These calculated values have been blurred a little, so none is exact.

The short answer is that the approximate r²SCAN highest transition state energy for dopant hopping for diffusion of the In_C-V_C complex in diamond-cubic C (Fd-3m, 2- charge state, unpaired electrons: 1) (remark: r2SCAN's barrier changed by -0.86 eV from the smaller supercell to the larger, so it may not be converged in the cell's size) is 9.9 eV.
Result for Cu migration by the vacancy mechanism in Al (Fm-3m, fcc, on Al's site, paired with a vacancy of Al), approximate r²SCAN level, highest transition state energy for dopant hopping: 0.46 eV.
For a system consisting of diffusion of the W_Nb-V_Nb complex in bcc Nb (Im-3m), the approximate r²SCAN highest transition state energy for dopant hopping is about 1.94 eV.
The predicted highest transition state energy for dopant hopping for Zr migration by the vacancy mechanism in Rh (Fm-3m, fcc, on Rh's site, paired with a vacancy of Rh), using approximate r²SCAN, is about 0.75 eV.
[approximate HSE] The highest transition state energy for dopant hopping for F migration by the vacancy mechanism in TiO2 (P42/mnm, rutile, on O's site, paired with a vacancy of O, charge +3) (remark: The guest and the vacancy have formal charges of one sign, so they may repel, and be kept together only by the definition) is about 0.81 eV.
With exchange and correlation described by approximate r²SCAN, the highest transition state energy for dopant hopping for diffusion of the Ge_Si-V_Si complex in C54 TiSi2 (Fddd) is 0.71 eV.
Property: highest transition state energy for dopant hopping; system: diffusion of the Si_Al-V_Al complex in wurtzite AlN (P63mc, 2- charge state); approximate HSE value: about 3.1 eV.
The approximate r²SCAN data give the highest transition state energy for dopant hopping for W migration by the vacancy mechanism in Ru (P63/mmc, hcp, on Ru's site, paired with a vacancy of Ru) as about 1.75 eV.
In approximate HSE, the highest transition state energy for dopant hopping associated with diffusion of the P_As-V_As complex in zinc-blende AlAs (F-43m, 1- charge state) is about 2.57 eV.
The approximate HSE highest transition state energy for dopant hopping for diffusion of the Sn_Mg-V_Mg complex in rock-salt MgO (Fm-3m, neutral charge state) is 3.28 eV.
For Mg migration by the vacancy mechanism in In2O3 (Ia-3, bixbyite, on In's site, paired with a vacancy of In, charge -4) (remark: The guest and the vacancy have formal charges of one sign, so they may repel, and be kept together only by the definition), the highest transition state energy for dopant hopping expected from approximate HSE is about 2.0 eV.
The table lists the approximate HSE highest transition state energy for dopant hopping for diffusion of the Sn_Zr-V_Zr complex in monoclinic ZrO2 (P21/c, 4- charge state) as about 2.20 eV.
Within approximate r²SCAN, the highest transition state energy for dopant hopping for Ti migration by the vacancy mechanism in GaAs (F-43m, zinc-blende, on Ga's site, paired with a vacancy of Ga, charge -2) comes to about 1.0 eV.
Using approximate r²SCAN, we find that the highest transition state energy for dopant hopping for diffusion of the Si_Co-V_Co complex in hcp Co (P63/mmc) is about 0.71 eV.
The approximate r²SCAN number for the highest transition state energy for dopant hopping of diffusion of the Re_Ni-V_Ni complex in fcc Ni (Fm-3m) is about 1.33 eV.
